{"compound": "Cd2SeTe(001) with a Mo overlayer", "method": "ML-r²SCAN", "interface energy per unit area [J/m²]": 1.35}
{"compound": "RuSb on AlGaSb2(001)", "method": "ML-r²SCAN", "interface energy per unit area [J/m²]": 0.50}
{"compound": "VH2 on BP(001)", "method": "ML-r²SCAN", "interface energy per unit area [J/m²]": 1.29}
{"compound": "LaGa2 on Si(111), with segregated Al", "method": "ML-r²SCAN", "interface energy per unit area [J/m²]": 0.45}